crystal & symmetry & theory & mean phonon frequency [cm-1] \\
\hline
Ba$_3$C$_6$NF$_2$ & R3m & ML-r²SCAN & 468 \\
Fe$_4$O$_7$ & P$\bar{1}$ & ML-r2SCAN+U & 368 \\
PbMnP$_2$O$_8$ & P$\bar{3}$ & ML-r2SCAN+U & 476 \\
SnCO3 & Pnma & ML-r²SCAN & 511 \\
As2FeO8V & C2/m & ML-r2SCAN+U & 410 \\
HgTlNa$_2$Cl$_5$ & Pnma & ML-r²SCAN & 118 \\
ClErH2O2 & P21/m & ML-r2SCAN+rVV10 & 753 \\
MgIn11W12O48 & Amm2 & ML-r2SCAN+U+rVV10 & 369 \\
Hg3AsSe4Br & P63mc & ML-r²SCAN & 110 \\
Sn$_3$Ge$_9$Te$_5$SeS$_6$ & C2/m & ML-r²SCAN & 129 \\
Ag$_2$SrCdP$_2$ & P$\bar{3}$m1 & ML-r2SCAN+rVV10 & 140 \\
ZnLiAgSiTe$_4$ & P312 & ML-r2SCAN+rVV10 & 150 \\
AgErGe4 & F-43m & ML-r²SCAN & 133 \\
Cu2InAlTe2Se2 & C2 & ML-r2SCAN+rVV10 & 149 \\
CdSr$_2$As$_2$ & Cmc2$_1$ & ML-r²SCAN & 119 \\
iron molybdenum oxide FeMoO3 & R3c & ML-r2SCAN+U & 349 \\
Au$_2$K$_3$RbAs$_2$ & Pm & ML-r2SCAN+rVV10 & 102 \\
Al$_3$O$_5$H & Cc & ML-r²SCAN & 640 \\
Pd$_2$BeBa$_3$Br$_9$F$_3$ & P2$_1$/c & ML-r2SCAN+rVV10 & 164 \\
AuAg$_2$AsS$_4$ & I$\bar{4}$ & ML-r²SCAN & 167 \\
InMgCaSiAs & P3m1 & ML-r2SCAN+rVV10 & 177 \\
Mn$_3$(PO$_4$)$_2$ (trimanganese bis(orthophosphate)) & P2$_1$/c & ML-r2SCAN+U & 449 \\
Sr2ZrSnO6 & P21/c & ML-r²SCAN & 310 \\
Au$_2$PdBr$_8$ & P$\bar{1}$ & ML-r2SCAN+rVV10 & 116 \\
Ba3SrY4Ag4S12 & P-1 & ML-r²SCAN & 157 \\
RuAl$_2$Br$_8$ & C2/c & ML-r2SCAN+U+rVV10 & 159 \\
NaRu3O12 & R3c & ML-r²SCAN & 353 \\
Cu$_3$AgCl$_7$ & P$\bar{4}$2$_1$m & ML-r²SCAN & 160 \\
La6MnRuO11 & P21 & ML-r²SCAN & 262 \\
NiLa$_2$Sr$_2$Te$_2$O$_{12}$ & R$\bar{3}$ & ML-r2SCAN+U & 330 \\
YGeSbO$_6$ & P1 & ML-r²SCAN & 396 \\
BaC$_2$O$_2$N$_2$ (barium cyanate) & R$\bar{3}$c & ML-r²SCAN & 628 \\